Estimates, from a fitted model

For each compound: ML-estimated static dielectric constant; ML-estimated total thermal conductivity [W/(m K)]; ML-estimated formation enthalpy [eV/at.]; ML-estimated fundamental gap [eV]
PbSn0.14Ti0.86O3: 150, 1.76, -2.41, 3.74
GaN₀.₉₉₉₉Zr₀.₀₀₀₁: 9, 177, -0.75, 3.38
Tl₂CO₃: 15, 1.10, -1.17, 3.36
Ba₄PrB₂.₈₅Mn₀.₁₅O₁₀: 12, 1.56, -3.13, 3.32
CoMg₂O₃: 11, 9.1, -2.48, 3.51
TiCoF₆: 7.7, 2.25, -3.09, 3.13
Dy0.25Co0.75TaO4: 26, 2.76, -2.65, 2.38
C₃O₈Sn: 5.8, 5.1, -1.52, 5.17
KNaZn0.94Mg0.06O2: 10, 2.23, -1.69, 3.44
In2CdSnS6: 16, 1.42, -0.69, 1.94
LiBe₂Cr₅O₁₀: 10, 6.8, -2.54, 3.06
Sr₃(AsS₄)₂: 11, 1.27, -1.25, 2.41
LiTaZnO₄: 15, 2.59, -2.62, 4.31
DyO₄Sb: 14, 5.6, -2.69, 4.24
K2Ba2Sn2O7: 13, 1.84, -2.33, 3.62
CsSiAl: 15, 3.73, -0.20, 1.00
Rb₂Se₂PdO₈: 5.7, 1.83, -1.23, 2.35
Sb₂O₂F₃: 14, 1.30, -2.03, 4.11
Rb₂V₃Zn₂H₃O₁₂: 8.0, 1.49, -2.03, 3.08
Sr2KIO6: 11, 1.56, -2.05, 3.45
CaMo₀.₂₄W₀.₇₆O₄: 11, 2.95, -2.76, 4.36
Ba₂GeO₄: 14, 2.17, -2.83, 5.10
EuSnRhO5: 15, 4.72, -2.19, 2.34
Ba₄SrNb₄O₁₅: 53, 1.18, -3.20, 3.89
Cs₃Co₃Te₂F₂₁: 5.1, 0.93, -2.37, 3.57
AsIrPbO5 (P-1): 16, 2.94, -1.25, 2.26
Rb3CdO2: 10, 1.12, -1.19, 1.94
SrNi₂O₃ (R3̄m): 11, 5.2, -1.82, 2.20
SrCu₃As₄O₁₂: 9, 2.21, -1.50, 2.47
Pb₂MgTe₀.₈₅Ir₀.₁₅O₆: 36, 2.26, -1.62, 2.35
BeAlGeO₄(OH) (P2₁/c): 7.2, 6.3, -2.52, 6.39
Sr0.95La0.05Ti0.99Al0.01SiO5: 52, 2.23, -3.33, 3.56